Approximate values from a learned model for real and hypothetical materials

Sr7SiN6 (space group Pbcn), (101) surface, from the bulk band edges; ML-DFT-r2SCAN; electron affinity: 0.37 eV
Ba2TaMoO6(110) surface (space group Fm-3m), from the bulk band edges; ML-DFT-HSE06; electron affinity: 2.88 eV
Sr3Al3Ge2SbO14(10-10) surface (space group P321), from the bulk band edges; ML-DFT-r2SCAN; electron affinity: 2.98 eV
GaVO4(001) surface (space group I4_1/a), from the bulk band edges; ML-DFT-r2SCAN; electron affinity: 5.40 eV
AlGeAs (space group Imm2), (100) surface, from the bulk band edges; ML-DFT-HSE06; electron affinity: 3.97 eV
Mn2LuTaO6 (space group P1), (001) surface, from the bulk band edges; ML-r²SCAN+U; electron affinity: 2.12 eV
BaCa2O3(21-32) surface (space group P-3m1), from the bulk band edges; ML-DFT-r2SCAN; electron affinity: 0.62 eV
LuWSe4(11-1) surface (space group P2/c), from the bulk band edges; ML-r²SCAN+U; electron affinity: 4.67 eV
YCuTeS(0001) surface (space group R-3m), from the bulk band edges; ML-DFT-HSE06; electron affinity: 3.65 eV
Na2PtH6(210) surface (space group Fm-3m), from the bulk band edges; ML-DFT-r2SCAN; electron affinity: 2.17 eV
ordered Ge0.0625Si0.9375(21-1) surface (space group P-1), from the bulk band edges; ML-DFT-r2SCAN; electron affinity: 4.30 eV
MoCaMg2N4 (space group I-4), (110) surface, from the bulk band edges; ML-DFT-HSE06; electron affinity: 1.20 eV
Rb4CuHf2O7(01-1) surface (space group P-1), from the bulk band edges; ML-DFT-r2SCAN; electron affinity: 1.37 eV
ordered Cr2Bi6Se7.5S7.5(100) surface (space group Pna2_1), from the bulk band edges; ML-DFT-r2SCAN; electron affinity: 4.78 eV
Ba2Zn2Sb2O(11-20) surface (space group P6_3/mmc), from the bulk band edges; ML-DFT-HSE06; electron affinity: 2.66 eV
C10H12F10S8(010) surface (space group P-1), from the bulk band edges; ML-DFT-HSE06; electron affinity: 3.01 eV
LuNbO4(11-1) surface (space group C2/c), from the bulk band edges; ML-DFT-HSE06; electron affinity: 1.42 eV
BC(312) surface (space group C2/c), from the bulk band edges; ML-DFT-HSE06; electron affinity: 3.72 eV
V3TaF8(111) surface (space group P2), from the bulk band edges; ML-DFT-r2SCAN; electron affinity: 2.90 eV
CaN7(10-1) surface (space group P2_1/c), from the bulk band edges; ML-DFT-r2SCAN; electron affinity: 2.61 eV
YGdS3(001) surface (space group Pnma), from the bulk band edges; ML-DFT-r2SCAN; electron affinity: 4.20 eV
Ba2Ag2CoO2Po2 (space group I4/mmm), (103) surface, from the bulk band edges; ML-DFT-r2SCAN; electron affinity: 3.20 eV
As2O5(010) surface (space group C2/m), from the bulk band edges; ML-DFT-HSE06; electron affinity: 6.46 eV
BeAs2(11-1) surface (space group C2/c), from the bulk band edges; ML-DFT-r2SCAN; electron affinity: 4.17 eV
As4Te3S3 (space group P1), (111) surface, from the bulk band edges; ML-r²SCAN+rVV10; electron affinity: 4.49 eV
Ti2Fe2RhIrAl2(100) surface (space group P-4m2), from the bulk band edges; ML-DFT-r2SCAN; electron affinity: 3.81 eV
Al2S3(010) surface (space group P-1), from the bulk band edges; ML-DFT-HSE06; electron affinity: 3.51 eV
ordered Ba0.5Sr0.5O(0001) surface (space group P3_121), from the bulk band edges; ML-DFT-r2SCAN; electron affinity: -0.32 eV
CaHgPb2S4(110) surface (space group I-42m), from the bulk band edges; ML-DFT-r2SCAN; electron affinity: 3.63 eV
Cs2PtCl6(111) surface (space group Fm-3m), from the bulk band edges; ML-r²SCAN+rVV10; electron affinity: 4.70 eV
Zr3Sn6O11(10-10) surface (space group P-3m1), from the bulk band edges; ML-DFT-HSE06; electron affinity: 3.16 eV
GeSe2(110) surface (space group I-42d), from the bulk band edges; ML-DFT-HSE06; electron affinity: 4.01 eV